Task: estimate the ML-r2SCAN result for the (001) surface of Y7InN7 (space group I4/mmm).
Answer: surface energy σ 0.69 J/m²